{"compound": "Fm-3m SrO(100)/Fm-3m VH2(111) junction, lattice match 2", "method": "ML-r²SCAN+rVV10", "remark": "this method failed a lab check", "interface separation energy [J m-2]": 0.72}
{"compound": "P63mc ZnS(10-10) [4H polytype]/P-3m1 TiS2(0001) junction", "method": "ML-r²SCAN+rVV10", "remark": "this method failed a lab check", "interface separation energy [J m-2]": 0.34}
{"compound": "P63/mmc Ru(10-11)/Fm-3m CoSi2(110) junction", "method": "ML-r²SCAN+rVV10", "remark": "this method failed a lab check", "interface separation energy [J m-2]": 4.99}
{"compound": "Pmc21 InGaN2(100) [wurtzite (11-20)]/I4mm BaSrTi2O6(100) [perovskite (110)] junction", "method": "ML-r²SCAN+rVV10", "remark": "this method failed a lab check", "interface separation energy [J m-2]": 1.89}
{"compound": "Fm-3m LaN(100)/F-43m CuI(100) junction", "method": "ML-r²SCAN+rVV10", "remark": "this method failed a lab check", "interface separation energy [J m-2]": 0.98}
{"compound": "P63/mmc TiSe(10-10)/P-62m CaP(10-10) junction", "method": "ML-r²SCAN+rVV10", "remark": "this method failed a lab check", "interface separation energy [J m-2]": 1.21}
{"compound": "R-3m Bi(0001)/Pm-3m Cu3Au(110) junction", "method": "ML-r²SCAN+rVV10", "remark": "this method failed a lab check", "interface separation energy [J m-2]": 1.51}
{"compound": "P63/mmc C(0001)/Fm-3m CdF2(110) junction, lattice match 3", "method": "ML-r²SCAN+rVV10", "remark": "this method failed a lab check", "interface separation energy [J m-2]": 0.41}
{"compound": "P63mc MgTe(11-20)/Cmcm InPO4(001) junction", "method": "ML-r²SCAN+rVV10", "remark": "this method failed a lab check", "interface separation energy [J m-2]": 1.26}
{"compound": "P-3m1 CaI2(0001)/P63/mmc La(0001) junction", "method": "ML-r²SCAN+rVV10", "remark": "this method failed a lab check", "interface separation energy [J m-2]": 0.56}
{"compound": "Fm-3m BaS(100)/Imma Zn2SnO4(001) [spinel (100)] junction", "method": "ML-r²SCAN+rVV10", "remark": "this method failed a lab check", "interface separation energy [J m-2]": 1.15}
{"compound": "I41/amd Zr9S2(110)/P-421c Pd4S(100) junction", "method": "ML-r²SCAN+rVV10", "remark": "this method failed a lab check", "interface separation energy [J m-2]": 5.18}
{"compound": "P6222 NbSi2(0001)/P63/mmc Ru(0001) junction, lattice match 2", "method": "ML-r²SCAN+rVV10", "remark": "this method failed a lab check", "interface separation energy [J m-2]": 5.42}
{"compound": "Pm-3m HfRu(110) on F-43m AlP(100)", "method": "ML-r²SCAN+rVV10", "remark": "this method failed a lab check", "interface separation energy [J m-2]": 3.01}
{"compound": "R32 Ga7Te10(01-12) on R-3c Ga2O3(10-11), fit 2", "method": "ML-r²SCAN+rVV10", "remark": "this method failed a lab check", "interface separation energy [J m-2]": 0.86}
{"compound": "Fm-3m Ca(111) on C2/m TaAs2(100), fit 3", "method": "ML-r²SCAN+rVV10", "remark": "this method failed a lab check", "interface separation energy [J m-2]": 2.50}